# Machine-learning estimates (not first-principles results)

According to ML-r²SCAN, a ZrIr3 contact on AlGaAs2(110) has an interfacial energy σ of 0.61 J m⁻².